Compound  Space group  System  Functional  Median phonon mean free path for heat conduction [nm]
Cs4MgSn3P4  P63mc  at 300 K  ML-r2SCAN  20.7
Ba₂CaCr₂S₆  I4/mmm  300 K  ML-r2SCAN+U  13.6
BeGeSbP  Cc  300 K  ML-r2SCAN  402
Ho₂FeS₄  Fd3̄m  300 K  ML-r2SCAN+rVV10  116
ZnAlAsSe  R3m  300 K  ML-r2SCAN  113
Sr₂PtTiO₆  Fm3̄m  300 K  ML-r2SCAN  8.7
Nb₂Ge₂O₉  P3̄m1  300 K  ML-r2SCAN+rVV10  42
nickel phosphorus triselenide  C2/m  300 K  ML-r2SCAN+rVV10  71
AgPdF₃  Cmcm  300 K  ML-r2SCAN  4.9
AlSiSbO₆  P4₂nm  300 K  ML-r2SCAN  101
Ca₃SrBiO₆  P1  300 K  ML-r2SCAN  19.0
SrBaMgSi2O7  P21  at 300 K  ML-r2SCAN  30.7
K₃Li₃SiPo₃Se₂  Pnma  300 K  ML-r2SCAN+rVV10  15.9
Rh₂GeO₄  Pnma  300 K  ML-r2SCAN+U  94
Zn2S3  I41md  at 300 K  ML-r2SCAN+rVV10  112
EuZrF7  I41cd  at 300 K  ML-r2SCAN  2.44
Ba9Sr3Po2O16  P-1  at 300 K  ML-r2SCAN  13.2
Cs2SrMnF6  I4/mmm  at 300 K  ML-r2SCAN+U  6.3
Ba₃NaNdTiPd₃O₁₀  P1  300 K  ML-r2SCAN  13.7
AlV(BO₃)₂  R3m  300 K  ML-r2SCAN+U  47
Ba₂PdS₃  Pnma  300 K  ML-r2SCAN+rVV10  23.4
TmWO₄Cl  P1̄  300 K  ML-r2SCAN  21.4
Ba₄SnGeTe₈  C2  300 K  ML-r2SCAN+rVV10  12.7
AuScS₂  R3m  300 K  ML-r2SCAN+rVV10  9.6
diholmium triselenide  Pnma  300 K  ML-r2SCAN  16.1
SrMg₂Bi₂  P3̄m1  300 K  ML-r2SCAN+rVV10  49
CsZnBe₃F₉  P6̄c2  300 K  ML-r2SCAN  4.6
ScAuO₃  P2₁/m  300 K  ML-r2SCAN  51
Fe₂SnS₄  I4₁/a  300 K  ML-r2SCAN+U  35.1
LiGa₅Se₈  P4̄2m  300 K  ML-r2SCAN+rVV10  62
La3AsN2  Pmmn  at 300 K  ML-r2SCAN  10.7
Ba₂CoNbO₆  Fm3̄m  300 K  ML-r2SCAN+U  46